Surrogate-model predictions for materials that may not exist (not simulated directly)

Task: estimate the ML-r²SCAN result for the (110) face of TaNd2KO6 (C2/m, monoclinic) (remark: 4f levels left out).
Answer: E_vac − E_VBM 4.65 eV

Task: estimate the ML-r²SCAN result for the (100) face of Al2Ni3Si3 (P4/nmm, tetragonal).
Answer: workfunction 4.77 eV

Q: What does ML-r²SCAN with HSE06 band edges give for the NbGa3/Si(001) contact, with Zn segregation (remark: this method failed a lab check)?
A: The Schottky barrier Φn is 0.46 eV.

Q: What does ML-r²SCAN+rVV10 give for P63/m Nb3S4(11-20) on Pm-3n Nb3Au(100) (remark: this method failed a lab check)?
A: The work of separation per unit area is 2.40 J/m^2.

Task: estimate the ML-r²SCAN result for the (0001) face of InSiAsS (R3m, rhombohedral).
Answer: DFT-r2SCAN CO adsorption energy -0.07 eV

Task: estimate the ML-HSE06 + spin-orbit coupling result for the junction between Si0.875Ge0.125 and Si grown on Ge(001) (remark: this method failed a lab check).
Answer: Ev(Si0.875Ge0.125) - Ev(Si) 0.06 eV

Q: What does an ML model of a learned potential give for amorphous Si–Sb–S (12 at.% Si, 12 at.% Sb and 76 at.% S)?
A: The ρ is 2.47 g/cm³.

Q: What does ML-r²SCAN give for SrPdP (Fddd)?
A: The rigidity modulus is 35.8 GPa.

Q: What does ML-r²SCAN+rVV10 give for amorphous Hf72Y28 oxynitride with 46% N (remark: a learned potential made the glass)?
A: The Young's modulus (Y) is 143 GPa.

Q: What does ML-r²SCAN+rVV10 give for tetragonal Hf2Ge(112) grown on hexagonal La(0001) (remark: this method failed a lab check)?
A: The work of separation per unit area is 2.61 J/m^2.

Task: estimate the ML-HSE06 result for Sr3Y3SiAg3Se5S6 (P21).
Answer: predicted bandgap energy 2.35 eV

Q: What does ML-HSE06 + spin-orbit coupling give for the junction between MgSe and In0.3125Ga0.6875As grown on GaAs(001) (remark: this method failed a lab check)?
A: The Ec(In0.3125Ga0.6875As) - Ec(MgSe) is -0.71 eV.

Q: What does ML-r²SCAN give for MgLiF3 (R3c, rhombohedral)?
A: The bulk modulus is 80 GPa.

Task: estimate the ML-DD-r²SCANH result for V2Cd3O8 (Cmce, orthorhombic).
Answer: predicted bandgap energy 5.23 eV

Task: estimate the ML-r²SCAN result for Pr3WO9Al (P63, hexagonal) (at 300 K).
Answer: phonon thermal conductivity of the isotopically pure crystal 2.62 W m⁻¹ K⁻¹

Q: What does ML-r²SCAN with HSE06 band edges give for the MgIn/AlGaN2(000-1) contact (remark: this method failed a lab check)?
A: The Schottky barrier Φn is 1.44 eV.

Q: What does ML-r²SCAN+rVV10 give for Ga3InCa4LiAs7 (P4mm, tetragonal)?
A: The isotope-pure κph at room temperature, averaged over directions (BTE, r2SCAN) is 1.99 W m⁻¹ K⁻¹.

Task: estimate the ML-r²SCAN+rVV10 with HSE06 band edges result for an Al(111)/Mg-terminated cubic perovskite-structured KMgF3(001) stack.
Answer: Schottky barrier Φn 3.66 eV

Q: What does ML-r²SCAN+rVV10 give for Ti6Sc13RbSe32 (P2/m, monoclinic)?
A: The predicted bandgap energy is 0.60 eV.

Task: estimate the ML-r²SCAN+rVV10 with HSE06 band edges result for P-3m1 TiSe2(0001) on Ia-3 Gd2O3(110) (remark: this method failed a lab check; 4f levels left out).
Answer: Schottky barrier Φn 4.10 eV

Task: estimate the ML-r²SCAN+rVV10 with HSE06 band edges result for orthorhombic LaYO3(100) on cubic NaBr(100), lattice match 2.
Answer: Ev(LaYO3) - Ev(NaBr) 0.54 eV

Task: estimate the ML-r²SCAN result for amorphous Si-Al-O-N (cation ratio Si:Al = 67:33, N/(N+O) = 0.45) (remark: a learned potential made the glass).
Answer: static dielectric constant 7.39

Task: estimate the ML-r²SCAN+U result for Cr and Sb on each other's sites in Ba2CrSbO6 (C2/m) (charge: 0).
Answer: site-exchange energy for two neighboring atoms 1.20 eV

Task: estimate the ML-r²SCAN+rVV10 result for tetragonal VNi3(001) grown on tetragonal SnO2(100) (remark: this method failed a lab check).
Answer: work of separation per unit area 3.47 J/m^2